# Predictions of a model fitted to DFT for possibly hypothetical materials (not calculations)

ML-r2SCAN predicts that Mg4In6PoS12 in I-43m has an energy separation between the two highest valence bands of 0.000 eV.

ML-r²SCAN+rVV10 shifted to the HSE06 gap predicts that C14H10Li2O6 in P21/c has a RI (long-wavelength limit) of 1.88.

ML-r²SCAN+rVV10 shifted to the HSE06 gap gives C4H2N2NiO5Se in P21 a direct absorption coefficient at 589 nm of 0.0 per μm.

ML-r2SCAN predicts that Ni4Al13 in C2/m has an elastic stiffness C13 of 72 GPa.

ML-HSE06 with spin–orbit coupling predicts that the AlAs1−xPx (x = 0.3125)/AlxGa1−xAs (x = 0.6875) interface, coherently strained to (001)-oriented GaAs has a predicted energy gap of AlAs0.6875P0.3125 of 1.94 eV.

ML-r2SCAN gives La2Mg3Zn3Si3 in P3 a wavelength of the reflectance dip of 554 nm.

ML-r²SCAN+rVV10 predicts that Bi16Se3 in R-3m has a Fermi velocity vF (rms) of 5.10 ×10⁵ m/s.

ML-r2SCAN gives Sc21TiW9C9 in Cm a solar absorptivity of the opaque material of 48.5 %.